Cr5SiB8 (P63/mmc), (10-17) surface by ML-r²SCAN+rVV10 → surface formation energy 2.52 J m-2
Gd1 Ir2 Ni1 Pd2 Pt2 (P4/mmm), (110)-oriented surface by ML-DFT-PBEsol → surface formation energy 2.00 J m-2
Sc2S3 (Fddd), (013) surface by ML-DFT (r2SCAN) → surface formation energy 0.57 J m-2
Si1 Y2 (I4/mcm), (112)-oriented surface by ML-DFT-PBEsol → surface formation energy 1.24 J m-2
C1 S1 Se1 Sn1 (P2_1/m), (10-1)-oriented surface by ML-r²SCAN+rVV10 → surface formation energy 0.19 J m-2
Li2La3Mn2Ge3O5 (R-3m), (0001) surface by ML-DFT (r2SCAN) → surface formation energy 0.68 J m-2
Ni1 P2 Ti6 (P-62m), (11-22)-oriented surface by ML-DFT (r2SCAN) → surface formation energy 2.12 J m-2
Al11 Ge2 Ir1 Sc2 Sr3 (P-42m), (201)-oriented surface by ML-DFT (r2SCAN) → surface formation energy 1.02 J m-2
Cu2 Mo2 Te5 (P312), (0001)-oriented surface by ML-DFT-PBEsol → surface formation energy 0.12 J m-2
Cl3 Ge1 Pr3 (P2_1/m), (001)-oriented surface by ML-r²SCAN+rVV10 → surface formation energy 0.37 J m-2
CePt3B (Pm-3m), (110) surface by ML-DFT (r2SCAN) → surface formation energy 1.14 J m-2
Au1 Cd2 Cs1 (R3m), (11-20)-oriented surface by ML-DFT (r2SCAN) → surface formation energy 0.35 J m-2
Hf5Te (C2/m), (100) surface by ML-DFT (r2SCAN) → surface formation energy 1.20 J m-2
CoGa7 (Fm-3m), (110) surface by ML-DFT (r2SCAN) → surface formation energy 0.56 J m-2
Au2 B2 Ca1 Na1 Pt6 (P6/mmm), (10-11)-oriented surface by ML-DFT (r2SCAN) → surface formation energy 1.40 J m-2
Fe3 Tc1 (P4/mmm), (111)-oriented surface by ML-DFT (r2SCAN) → surface formation energy 2.63 J m-2